# Values estimated by a neural network for materials that may not exist

As<sub>4</sub>CdIn<sub>4</sub>Te (No. 160) was studied in ML-HSE06+D3, where its predicted minimum vertical gap between the valence and conduction bands equals 0.36 eV.
Within ML-r2SCAN+rVV10, Li2InAlTe4 (I-4) is found to have a predicted minimum vertical gap between the valence and conduction bands of 2.28 eV.
Fe<sub>4</sub>Mg<sub>5</sub>O<sub>9</sub> (No. 36) was studied in ML-HSE06, where its predicted minimum vertical gap between the valence and conduction bands equals 2.79 eV.
Within ML-r2SCAN, BK<sub>3</sub>O<sub>13</sub>Ta<sub>4</sub> (No. 2) is found to have a predicted minimum vertical gap between the valence and conduction bands of 3.51 eV.
Within ML-HSE06, MoO<sub>6</sub>RaSn (No. 149) is found to have a predicted minimum vertical gap between the valence and conduction bands of 3.21 eV.
Within ML-r2SCAN, AlAsS<sub>4</sub> (No. 154) is found to have a predicted minimum vertical gap between the valence and conduction bands of 2.38 eV.
Within ML-HSE06, C<sub>13</sub>H<sub>11</sub>BrN<sub>2</sub>O<sub>3</sub>S (No. 4) is found to have a predicted minimum vertical gap between the valence and conduction bands of 4.22 eV.
KCs2F4 (C2/c) was studied in ML-HSE06, where its predicted minimum vertical gap between the valence and conduction bands equals 2.94 eV.
Within ML-HSEsol, BrCl<sub>4</sub>MgNa (No. 62) is found to have a predicted minimum vertical gap between the valence and conduction bands of 3.48 eV.
Within ML-r2SCAN+rVV10, CaAs2H14C6O16 (Cmcm) is found to have a predicted minimum vertical gap between the valence and conduction bands of 4.58 eV.
Within ML-GW (G0W0@r2SCAN), O<sub>8</sub>SnTi<sub>3</sub> (No. 71) is found to have a predicted minimum vertical gap between the valence and conduction bands of 3.55 eV.
LiO<sub>9</sub>S<sub>2</sub>V (No. 19) was studied in ML-r2SCAN, where its predicted minimum vertical gap between the valence and conduction bands equals 1.91 eV.
Within ML-r2SCAN+U+rVV10, F<sub>4</sub>W (No. 1) is found to have a predicted minimum vertical gap between the valence and conduction bands of 2.19 eV.
Within ML-HSE06, Ag<sub>3</sub>AlLi<sub>2</sub>Mo<sub>4</sub>O<sub>16</sub> (No. 122) is found to have a predicted minimum vertical gap between the valence and conduction bands of 4.12 eV.
AuGeKSe<sub>3</sub> (No. 12) was studied in ML-r2SCAN+rVV10, where its predicted minimum vertical gap between the valence and conduction bands equals 1.24 eV.
MnO<sub>6</sub>Ra<sub>2</sub>V (No. 152) was studied in ML-HSE06, where its predicted minimum vertical gap between the valence and conduction bands equals 2.79 eV.